Properties predicted by machine learning for known or invented materials (not calculations)

We ran ML-r2SCAN on the La-Mg-Ag compound La$_{12}$MgAg$_5$ [Immm] and found that its energy of formation is -0.14 eV/atom.